Estimates for ideal, clean interfaces

## AgInS2 (101)/Sm2O2S (0001) interface
ML-predicted r²SCAN+rVV10 results
W_sep: 0.63 J m⁻²

## HgIn (10-14)/HfIr3 (111) interface
ML-predicted r²SCAN+rVV10 results
W_sep: 2.66 J m⁻²